1. ZnCdS (Zn content 56.25%)–GaAsP (P content 25%) heterointerface (substrate: GaAs(001)): ML-HSE06 + SOC predicted E_g(Zn0.5625Cd0.4375S) 2.59 eV
2. Ge0.90625Sn0.09375/AlAs on Ge(110): ML-HSE06 + SOC predicted E_g(Ge0.90625Sn0.09375) 0.368 eV
3. GaAsSb (Sb content 31.25%)–InAsP (P content 87.5%) heterointerface (substrate: InP(110)): ML-HSE06 + SOC predicted E_g(GaAs0.6875Sb0.3125) 0.531 eV
4. In0.3125Ga0.6875As0.3125Sb0.6875–In0.4375Al0.1875Ga0.375As0.75Sb0.25 heterointerface (substrate: GaAs(001)): ML-HSE06 + SOC predicted E_g(In0.3125Ga0.6875As0.3125Sb0.6875) 0.372 eV
5. InAsP (P content 93.75%)–GaAsP (P content 18.75%) heterointerface (substrate: In0.6875Ga0.3125P(001)): ML-HSE06 + SOC predicted E_g(InAs0.0625P0.9375) 1.33 eV
6. Si0.9375Sn0.0625/GaAs0.5Sb0.5 on Ge(110): ML-HSE06 + SOC predicted E_g(Si0.9375Sn0.0625) 0.91 eV
7. InGaAs (In content 56.25%)–Al0.5Ga0.5As0.5Sb0.5 heterointerface (substrate: InP(001)): ML-HSE06 + SOC predicted E_g(In0.5625Ga0.4375As) 0.60 eV
8. Cd0.5Mg0.5S0.6875Te0.3125–InAlAs (In content 62.5%) heterointerface (substrate: GaSb(110)): ML-HSE06 + SOC predicted E_g(Cd0.5Mg0.5S0.6875Te0.3125) 1.85 eV
9. InGaP (In content 50%)–In0.4375Al0.5625As0.625P0.375 heterointerface (substrate: In0.25Ga0.75As(001)): ML-HSE06 + SOC predicted E_g(In0.5Ga0.5P) 1.70 eV
10. Al0.625Ga0.375As0.1875Sb0.8125–In0.9375Al0.0625As0.8125Sb0.1875 heterointerface (substrate: InAs(001)): ML-HSE06 + SOC predicted E_g(Al0.625Ga0.375As0.1875Sb0.8125) 1.31 eV
11. AlAs–InGaAs (In content 87.5%) heterointerface (substrate: InAs(001)): ML-HSE06 + SOC predicted E_g(AlAs) 1.14 eV
12. Zn0.4375Cd0.5625Se/In0.875Al0.125P on AlAs(110): ML-HSE06 + SOC predicted E_g(Zn0.4375Cd0.5625Se) 1.66 eV
13. InGaN (In content 31.25%)–InAlN (In content 12.5%) heterointerface (substrate: GaN(0001)): ML-HSE06 + SOC predicted E_g(In0.3125Ga0.6875N) 1.96 eV
14. InAsP (P content 43.75%)–InAlP (In content 50%) heterointerface (substrate: InP(001)): ML-HSE06 + SOC predicted E_g(InAs0.5625P0.4375) 0.76 eV
15. InAlAs (In content 56.25%)–GaAsSb (Sb content 56.25%) heterointerface (substrate: InP(001)): ML-HSE06 + SOC predicted E_g(In0.5625Al0.4375As) 1.30 eV
16. AlAsP (P content 12.5%)–GaAsP (P content 81.25%) heterointerface (substrate: InSb(110)): ML-HSE06 + SOC predicted E_g(AlAs0.875P0.125) 0.241 eV
17. In0.5Al0.5As0.5Sb0.5/InAs0.625P0.375 on InAs0.5P0.5(001): ML-HSE06 + SOC predicted E_g(In0.5Al0.5As0.5Sb0.5) 1.07 eV
18. GaAs0.8125Sb0.1875/InAs0.1875P0.8125 on In0.3125Ga0.6875P(001): ML-HSE06 + SOC predicted E_g(GaAs0.8125Sb0.1875) 1.04 eV
19. GaSb/Zn0.5Mg0.5Te on InAs(001): ML-HSE06 + SOC predicted E_g(GaSb) 0.60 eV
20. Si0.25Ge0.71875Sn0.03125/Ge0.96875Sn0.03125 on Si0.6875Ge0.3125(001): ML-HSE06 + SOC predicted E_g(Si0.25Ge0.71875Sn0.03125) 0.67 eV
21. GaAs0.75P0.25/AlAs on GaSb(001): ML-HSE06 + SOC predicted E_g(GaAs0.75P0.25) 0.301 eV
22. ZnSTe (Te content 50%)–Al0.1875Ga0.8125As0.75Sb0.25 heterointerface (substrate: AlP0.875Sb0.125(001)): ML-HSE06 + SOC predicted E_g(ZnS0.5Te0.5) 2.08 eV
23. In0.3125Ga0.6875As0.375Sb0.625/Hg0.1875Mg0.8125Se on GaSb(001): ML-HSE06 + SOC predicted E_g(In0.3125Ga0.6875As0.375Sb0.625) 0.272 eV
24. SiGe (Ge content 3.125%)–SiGe (Ge content 75%) heterointerface (substrate: Ge(001)): ML-HSE06 + SOC predicted E_g(Si0.96875Ge0.03125) 0.466 eV